Rough figures, taken from calculations and perturbed at random.

For the electron barrier from the lower sheet into the upper of the 2D heterostructure WSeTe/PtSTe, approximate r2SCAN+rVV10 with HSE06 band edges yields about 0.92 eV.
Density functional theory with approximate r2SCAN+rVV10 with HSE06 band edges puts the electron barrier from the lower sheet into the upper for the 2D heterostructure WSTe/WSSe at about 0.35 eV.
For a system consisting of the 2D heterostructure MoₓW₁₋ₓS₂ (x = 0.25)/SiH, the approximate r2SCAN+rVV10 with HSE06 band edges electron barrier from the lower sheet into the upper is about -1.54 eV.
If you need the electron barrier from the lower sheet into the upper for the 2D heterostructure MoₓW₁₋ₓSe₂ (x = 0.75)/MoSSe, approximate r2SCAN+rVV10 with HSE06 band edges gives about 0.03 eV.
As for the 2D heterostructure PdS₂/WSSe, the electron barrier from the lower sheet into the upper with approximate r2SCAN+rVV10 with HSE06 band edges comes out at about -0.57 eV.
For the 2D heterostructure PtSeTe/HfNI, the electron barrier from the lower sheet into the upper expected from approximate r2SCAN+rVV10 with HSE06 band edges is 0.41 eV.
Method: approximate r2SCAN+rVV10 with HSE06 band edges; property: electron barrier from the lower sheet into the upper; structure: the 2D heterostructure GaTe/HfNCl; value: about 0.2 eV.
We consider the 2D heterostructure MoSSe/GaGeTe, for which the approximate r2SCAN+rVV10 with HSE06 band edges electron barrier from the lower sheet into the upper is about 0.2 eV.
In the approximate r2SCAN+rVV10 with HSE06 band edges description of the 2D heterostructure ZrSe₃/ZrSe₂, the electron barrier from the lower sheet into the upper is about -0.1 eV.
Estimated electron barrier from the lower sheet into the upper for the 2D heterostructure PtTeSe/PtSe₂ (approximate r2SCAN+rVV10 with HSE06 band edges): about -0.3 eV.
With the approximate r2SCAN+rVV10 with HSE06 band edges functional, the electron barrier from the lower sheet into the upper for Mo0.25W0.75Se2 on PtSe2 works out to about 0.45 eV.
Question: For the 2D heterostructure LaOCl/InOBr, what is the electron barrier from the lower sheet into the upper in approximate r2SCAN+rVV10 with HSE06 band edges? Answer: about 2.20 eV.
The approximate r2SCAN+rVV10 with HSE06 band edges data give the electron barrier from the lower sheet into the upper for the 2D heterostructure ZrSeS/WS₂ as -0.94 eV.
For the 2D heterostructure ZrNBr/BiClTe, we find the approximate r2SCAN+rVV10 with HSE06 band edges electron barrier from the lower sheet into the upper to be 0.35 eV.
